Values estimated by a neural network for known or invented materials (not first-principles results):

When GaN(10-10) with a ZrIr₃ overlayer is calculated with ML-r²SCAN with HSE06 band edges (remark: this method failed a lab check), the electron barrier is 1.20 eV.
When diamond(111) with a Nb₃Au₂ overlayer is calculated with ML-r²SCAN with HSE06 band edges (remark: this method failed a lab check), the electron barrier is 4.03 eV.
When diamond(001) with a TiB overlayer is calculated with ML-r²SCAN with HSE06 band edges (remark: this method failed a lab check), the electron barrier is 3.86 eV.
We ran ML-r²SCAN with HSE06 band edges on Ga₂AsSb(001) with a NiP overlayer (remark: this method failed a lab check) and found that its electron barrier is 0.18 eV.
We ran ML-r²SCAN with HSE06 band edges on GaN(000-1) with a NbGa₃ overlayer (remark: this method failed a lab check) and found that its electron barrier is 0.23 eV.
When c-BN(001) with an IrSi overlayer is calculated with ML-r²SCAN with HSE06 band edges (remark: this method failed a lab check), the electron barrier is 3.28 eV.
When Si(001) with a HfNi₂Ga overlayer is calculated with ML-r²SCAN with HSE06 band edges (remark: this method failed a lab check), the electron barrier is 0.40 eV.
We ran ML-r²SCAN with HSE06 band edges on Si(110) with a Fe₃Si overlayer, with segregated Al (remark: this method failed a lab check) and found that its electron barrier is 0.44 eV.
When PtIn2 on Si(111), with segregated B is calculated with ML-r²SCAN with HSE06 band edges (remark: this method failed a lab check), the electron barrier is 0.84 eV.
When c-BN(001) with a Sn overlayer is calculated with ML-r²SCAN with HSE06 band edges (remark: this method failed a lab check), the electron barrier is 3.26 eV.
We ran ML-r²SCAN with HSE06 band edges on Mo3P on 3C-SiC(001) (remark: this method failed a lab check) and found that its electron barrier is 0.50 eV.
When Si(001) with a CuS₂ overlayer is calculated with ML-r²SCAN with HSE06 band edges (remark: this method failed a lab check), the electron barrier is 0.19 eV.